Estimates for ideal, clean interfaces

Q: What does ML-predicted r2SCAN+rVV10 give for cubic K(110) on tetragonal In(110)?
A: The work of interfacial separation is 0.78 J m-2.

Task: estimate the ML-predicted r2SCAN+rVV10 result for orthorhombic V6Si5(010) on monoclinic V2O5(001) (remark: this method failed a lab check: work of separation).
Answer: work of interfacial separation 1.88 J m-2